Neural-network predictions for possibly hypothetical materials (not first-principles results):

With ML-DFT-r2SCAN, we obtain for Y7S8 (No. 225) an estimated electronic band gap of 0.0 eV.